orthorhombic Co₂GaAlThC [Cmc2₁] / ML-r²SCAN / magnetisation 0.007 T
tetragonal InLaCa₂O [P4/mmm] / ML-r2SCAN+rVV10 / colour CIELAB (L*) 73.5
orthorhombic ZnIn₂PdRh₂Hf₃ [Amm2] / ML-r²SCAN / permittivity at 633 nm (ε2) 22.5
orthorhombic MgGeSe₂ [Pmn2₁] / ML-r2SCAN+rVV10 / hydrostatic bulk modulus 42 GPa
monoclinic lead zinc vanadate hydroxide [Cm] / ML-r2SCAN shifted to the HSE06 gap / birefringence at long wavelengths 0.059
BaGa2Te4 [I4/m] / ML-r2SCAN+rVV10 / distance to the next conduction band 2.02 eV
hexagonal Sr₃Li₂Si₃Sn₈Pt₃ [P6₃/mmc] / ML-r²SCAN / interband ε2 (5 eV) 6.81
triclinic GeC₂S₂O₆F₆ [P1̄] / ML-r2SCAN+rVV10 shifted to the HSE06 gap / birefringence at long wavelengths 0.068